Rough figures, taken from calculations and perturbed at random

Crystal & Space group & Case & Method & Remark & Result \\
\hline
4H-SiC & P63mc & vanadium (V, which isn't a vacancy) on Si's site next to a vacancy of C & approximate HSE & - & (2+/+) thermodynamic transition level above the valence band edge -0.08 eV \\
ZrSiO4 & I41/amd & P on Si's site next to Y on Zr's site & approximate HSE & - & (0/2−) thermodynamic transition level above the valence band edge 5.85 eV \\
zircon-type HfSiO$_{4}$ & - & ($\mathrm{La_{Hf}}$–$\mathrm{V_{O}}$) defect complex & approximate HSE & - & (−/2−) thermodynamic transition level above the valence band edge 6.53 eV \\
beta-Ga$_{2}$O$_{3}$ & - & ($\mathrm{Cl_{O}}$–$\mathrm{Li_{Ga}}$) defect complex & approximate HSE & the host may rearrange around Cl_O–Li_Ga(+2) & pairing energy for $\mathrm{Cl_{O}}$ (q = +1) + $\mathrm{Li_{Ga}}$ (q = +1) -> ($\mathrm{Cl_{O}}$–$\mathrm{Li_{Ga}}$) (q = +2) (positive if bound) 0.88 eV \\
monoclinic ZrO2 & P21/c & Cl on O's site next to interstitial F & approximate HSE & F_i can rearrange into a lower defect & pairing energy for $\mathrm{Cl_{O}}$ (q = +1) + $\mathrm{F_{i}}$ (q = -1) -> ($\mathrm{Cl_{O}}$–$\mathrm{F_{i}}$) (q = 0) (positive if bound) 1.01 eV \\
bixbyite In$_{2}$O$_{3}$ & - & ($\mathrm{Ge_{In}}$–$\mathrm{Si_{In}}$) defect complex & approximate HSE & - & pairing energy for Fermi energy at mid-gap (positive if bound) 0.28 eV \\
BAs & F-43m & Sc–vacancy pair moving on the B sublattice, zinc-blende, -3 charge state & approximate r²SCAN & - & E$_{mig}$ for 3D diffusion 3.68 eV \\
ordered Hf$_{0.5}$Zr$_{0.5}$O$_{2}$ & Pc & ($\mathrm{Mg_{Hf}}$–$\mathrm{W_{Hf}}$) defect complex, an ordered alloy & approximate HSE & - & (0/−) thermodynamic transition level above the valence band edge 3.73 eV \\
GaN & P6$_{3}$mc & migration of the Cu interstitial, wurtzite, +1 charge state & approximate r²SCAN & - & migration energy in the (0 0 1) plane 0.43 eV \\
beta-Si3N4 & P63/m & C on N's site next to C on Si's site & approximate HSE & - & (+/0) thermodynamic transition level above the valence band edge 1.2 eV \\
2H-WS2 & P63/mmc & Re on W's site next to interstitial H & approximate HSE & the donor level of Re_W is probably too deep & pairing energy for Fermi energy at mid-gap (positive if bound) 1.01 eV \\
cubic Y2O3 & Ia-3 & Ca on Y's site next to Zr on Y's site & approximate HSE & - & pairing energy for neutral defects (positive if bound) 4.23 eV \\
C & Fd-3m & Ge on C's site next to a vacancy of C & approximate HSE & - & pairing energy for $\mathrm{Ge_{C}}$ (q = 0) + $\mathrm{V_{C}}$ (q = -2) -> ($\mathrm{Ge_{C}}$–$\mathrm{V_{C}}$) (q = -2) (positive if bound) 8.55 eV \\
wurtzite ZnO & P63mc & Al on Zn's site next to In on Zn's site & approximate HSE & - & pairing energy for $\mathrm{Al_{Zn}}$ (q = +1) + $\mathrm{In_{Zn}}$ (q = +1) -> ($\mathrm{Al_{Zn}}$–$\mathrm{In_{Zn}}$) (q = +2) (positive if bound) -0.2 eV \\
sphalerite ZnSe & - & ($\mathrm{V_{Zn}}$–$\mathrm{H_{i}}$) defect complex & approximate HSE & the host may rearrange around v_Zn–H_i(+1) & (+/−) thermodynamic transition level above the valence band edge 0.03 eV \\
monoclinic HfO2 & P21/c & Lu on Hf's site next to Zr on Hf's site & approximate HSE & - & pairing energy for Fermi energy at mid-gap (positive if bound) -0.03 eV \\
InP & F-43m & Ti–vacancy pair moving on the In sublattice, zinc-blende, -2 charge state & approximate r²SCAN & - & E$_{mig}$ for 3D diffusion 1.72 eV \\
alpha-Al$_{2}$O$_{3}$ & R-3c & ($\mathrm{Ga_{Al}}$–$\mathrm{Mg_{Al}}$) defect complex & approximate HSE & some electrons of Ga_Al–Mg_Al(-3) may be the host's own; some electrons of Ga_Al(-2) may be the host's own & pairing energy for $\mathrm{Ga_{Al}}$ (q = -2) + $\mathrm{Mg_{Al}}$ (q = -1) -> ($\mathrm{Ga_{Al}}$–$\mathrm{Mg_{Al}}$) (q = -3) (positive if bound) -0.37 eV \\
2H-WSe$_{2}$ & P6$_{3}$/mmc & ($\mathrm{N_{Se}}$–$\mathrm{Ta_{W}}$) defect complex & approximate HSE & - & (−/2−) thermodynamic transition level below the conduction band edge 0.7 eV \\
CaF$_{2}$ & Fm-3m & migration of the Mo interstitial, fluorite-type, +2 charge state & approximate HSE & r2SCAN's barrier changed by -0.50 eV from the smaller supercell to the larger, so it may not be converged in the cell's size; The program warned of excitonic_instability at the lowest form or on the highest hop, so an electronic state may not be the lowest; At the highest saddle the closed shell isn't the lowest electronic state; If the spin changes on the way, to 2 unpaired electrons, the barrier in r2SCAN in the smaller cell could be as low as 3.77 eV; If the spin changes on the way, to 4 unpaired electrons, the barrier in r2SCAN could be as low as 2.74 eV; If the spin changes on the way, to 4 unpaired electrons, the barrier in HSE06 could be as low as 2.74 eV & E$_{mig}$ for 3D diffusion 3.95 eV \\
GaP & F-43m & migration of the Pt interstitial, zinc-blende, neutral & approximate HSE & - & E$_{mig}$ for 3D diffusion 0.91 eV \\
InGaZnO4 & P2/m & Zn vacancy, an ordered alloy & approximate HSE & the host may rearrange around v_Zn(+1); a lower state of v_Zn(+1) may be missing & (+/2−) thermodynamic transition level above the valence band edge 1.47 eV \\
zinc-blende Si$_{0.5}$Ge$_{0.5}$ & F-43m & ($\mathrm{P_{Ge}}$–$\mathrm{V_{Si}}$) defect complex, an ordered alloy & approximate HSE & - & (0/−) thermodynamic transition level above the valence band edge 0.32 eV \\
Sc2O3 & Ia-3 & Co migration by the interstitial mechanism, bixbyite, charge +3 & approximate r²SCAN & r2SCAN's barrier changed by -0.30 eV from the smaller supercell to the larger, so it may not be converged in the cell's size; At the highest saddle the closed shell isn't the lowest electronic state; If the spin changes on the way, to 2 unpaired electrons, the barrier in r2SCAN in the smaller cell could be as low as 2.16 eV; If the spin changes on the way, to 4 unpaired electrons, the barrier in r2SCAN could be as low as 2.07 eV; If the spin changes on the way, to 4 unpaired electrons, the barrier in HSE06 could be as low as 1.94 eV & E$_{mig}$ for 3D diffusion 3.34 eV \\